Rb3LiLa2Se6 in C2/m | ML-r2SCAN+rVV10 | valence-band separation E<sub>v1</sub> − E<sub>v2</sub> 0.01 eV